Estimated by a model fitted to DFT

When the first-neighbour pair formed by a single Hf vacancy and W on the Hf sublattice in o-HfO2 (space group Pca21) is calculated with ML-estimated HSE06 (remark: shallow levels aren't counted), the transition level above valence band (-5/-8) is 5.62 eV.